formula; space group; case; functional; remark; result
Ba4Hf2ThZrO12; Fm-3m, No. 225; at 300 K; ML-r2SCAN meta-GGA; -; kL (no isotope scattering) 3 W/mK
LiTi9Co2Cr9; P4/mmm, No. 123; -; ML-r2SCAN meta-GGA; -; rigidity modulus 47 GPa
C5HBrClN3S; P2_1/c, No. 14; -; ML-r2SCAN+rVV10; -; CBM effective mass 5 mₑ
non-crystalline Si11As19Sb19Te13Se38; -; -; ML-HSE06 hybrid DFT; a learned potential made the glass; predicted electronic gap not counting tail states 1.9 eV